{"compound": "Mg2Si2AsP3", "space_group": "C2", "system": "S dopant on an As site", "method": "ML-r²SCAN with HSE06 band edges", "remark": "further charges may be stable", "transition level above valence band (0/-1) [eV]": 1.86}
{"compound": "amorphous zirconium phosphorus lanthanum oxide (Zr0.6P0.26La0.14O2.06)", "method": "ML-r²SCAN+rVV10", "remark": "a learned potential made the glass", "formation energy [eV/atom]": -3.39}
{"compound": "Cs2ZrAs2", "space_group": "Ibam", "method": "ML-r²SCAN+rVV10", "hole mass [m_e]": 0.46}
{"compound": "TaCuZnGa", "space_group": "Pmmm", "method": "ML-DFT-r2SCAN", "shear modulus [GPa]": 85}
{"compound": "Pt(111)/1L h-BN contact", "method": "ML-r²SCAN+rVV10 with HSE06 band edges", "remark": "this method failed a lab check", "electron barrier [eV]": 3.94}
{"compound": "Zn7Se4", "space_group": "P2_12_12", "system": "at 300 K", "method": "ML-DFT-r2SCAN", "isotopically pure lattice thermal conductivity [W/(m K)]": 0.86}
{"compound": "Fe8Pd", "space_group": "I4/mmm", "method": "ML-DFT-r2SCAN", "predicted band gap [eV]": 0.00}
{"compound": "amorphous silicon magnesium oxide (Si0.63Mg0.37O1.63)", "method": "ML-DFT-r2SCAN", "remark": "a learned potential made the glass", "predicted gap with tail states [eV]": 4.35}
{"compound": "amorphous gallium zirconium titanium oxide (Ga0.39Zr0.37Ti0.24O1.805)", "method": "ML-DFT-r2SCAN", "remark": "a learned potential made the glass", "static dielectric constant": 19.2}
{"compound": "GaSb(110) covered by VSn2", "method": "ML-DFT-r2SCAN", "interface energy [J/m²]": 0.76}
{"compound": "monolayer PdSe2 on Re(0001)", "method": "ML-r²SCAN+rVV10", "unrelaxed work of separation [J/m²]": 4.02}
{"compound": "BaCr4SnSb2", "space_group": "Fm-3m", "method": "ML-r²SCAN+rVV10", "bulk modulus [GPa]": 57}